| Formula | Symmetry | Case | Method | Result |
|---|---|---|---|---|
| NiTiTeO6 | No. 102 | - | ML-r2SCAN+U shifted to the HSE06 gap | direct optical absorption onset E_onset at 1 μm⁻¹ 3.98 eV |
| Sc2TiSi3Os3W | No. 174 | - | ML-r²SCAN | net magnetization 0.012 T |
| TiRu (100) deposited on La2O2S (0001) | - | - | ML-r2SCAN+rVV10 | shortest interfacial contact distance 1.98 Å |
| La3NiGe3 | I4/m | - | ML-r²SCAN | density of states at the Fermi level 0.520 per eV per atom |
| VAl12 | Im-3 | neutral Al vacancy, Al-rich | ML-r²SCAN | change in net magnetisation 0.00 Bohr magnetons |
| Mg3Pd2Cu | P4/mmm | - | ML-r²SCAN | Im ε_inter at ħω = 2 eV 7.2 |
| YO2 | No. 12 | - | ML-r2SCAN shifted to the HSE06 gap | birefringence in the long-wavelength limit 0.118 |
| Na3B5O8S | No. 14 | - | ML-r²SCAN | refractive index (RI) 1.613 |
| CuAuGa | No. 40 | - | ML-r²SCAN | upper limit of the phonon spectrum 212 1/cm |
| Os2ZnPd2 | No. 127 | - | ML-r²SCAN | elastic tensor component C33 360 GPa |
| EuIn2As2 | No. 194 | - | ML-r2SCAN+rVV10 | luminous transmittance of a 10 nm thick film 41.4 % |
| LaIr2Cu3 | No. 63 | - | ML-r²SCAN | θ_D 248 K |